Formula  Space group  Method  Cohesion energy [eV per atom]
Zn$_3$In$_8$Ga$_3$Ir$_4$  C2/m, monoclinic  ML-DFT-r2SCAN  3.6
CuMoP$_2$C$_2$O$_8$  C2/m, monoclinic  ML-r2SCAN+rVV10  5.6